Neural-network predictions for real and hypothetical materials:

With ML-r2SCAN meta-GGA, we obtain for SrGa2O4 (Fd-3m, #227) a static permittivity of 14.6.